At the ML-r²SCAN+rVV10 level, MgZn3Te4 [I-42m] shows a 66 component of the elastic stiffness tensor in Voigt notation of 27 GPa.
At the ML-r²SCAN level, BaRuGe [P2_13] shows a T_D derived from the average phonon frequency of 255 K.
According to ML-r²SCAN, BaRh2VSi [I4mm] has a ρ·λ of 29 ×10⁻¹⁶ Ω m².
According to ML-r²SCAN, NaMn4CoBi4 [C2/m] has a total magnetic moment per atom of 1.52 μB per atom.
At the ML-r²SCAN level, Cu5Pd2S12 [P4bm] shows a 13 component of the elastic stiffness tensor in Voigt notation of 51 GPa.
At the ML-r²SCAN+rVV10 and HSE06 level, EuAl2Br8 [Pc] shows a sum of IR intensities of 1537 km/mol.
At the ML-HSE06 level, BaBr2 [P-62m] shows a refraction index of 1.9.
At the ML-r²SCAN level, Pt4Co2CuGa [R-3m] shows a R(450 nm) of 57 %.
At the ML-r²SCAN level, La2Ni13Ru13 [Pbcn] shows a Young's modulus of 233 GPa.
According to ML-r²SCAN, HfSi2Sb2O11 [P-1] has a phonon free energy F_ph(50 K) of 86 meV/atom.
At the ML-r²SCAN with HSE06 band edges level, Ni on Ga's site in InGa3P4 [P-43m] (in the growth that favours it most) (remark: further charges may be stable) shows a formation energy E_f of the defect with charge +2 for a Fermi level at the top of the valence band of 2.3 eV.
According to ML-r²SCAN+rVV10 shifted to the HSE06 gap, Tl2CaSnSe4 [I-42m] has a direct absorption onset at α = 1 μm⁻¹ of 2.2 eV.
According to ML-r²SCAN, CaCuSnN2 [P4/nmm] has an atomic volume of 15 Å^3/atom.
According to ML-r²SCAN+SOC, Cs2SbF7 [C2/c] has an energy separation of the spin-split valence bands of 0.0 meV.
According to ML-r²SCAN, AlCd3Au6F27 [I422] has a formation energy with SOC of -1.8 eV/atom.
According to ML-r²SCAN, Te2Pt2InSn3 [Cm] has a Poisson ratio (ν) of 0.34.